Surrogate-model predictions for materials that may not exist.

When the W7Pt7CoTi7C11 (0001) surface (space group P-3m1) is calculated with ML-RPBE, the RPBE adsorption energy of CO is -0.91 eV.